{"compound": "Zn2Te5", "space_group": "I4/m", "method": "ML-r²SCAN+rVV10", "remark": "without LO-TO splitting", "highest Γ-point phonon frequency [cm-1]": 194}
{"compound": "34.7SiO2·16.7Y2O3·16.7B2O3·32ZrO2 glass", "method": "ML-r²SCAN with HSE06's shift", "remark": "a learned potential made the glass; this method failed a lab check", "estimated Tauc gap [eV]": 5.68}
{"compound": "PdSn4/CdS(10-10) Schottky junction", "method": "ML-r2SCAN", "specific interfacial energy [J m⁻²]": 0.54}
{"compound": "KVGeMoO8", "space_group": "C2/c", "method": "ML-r2SCAN", "effective hole mass [m0]": 4.9}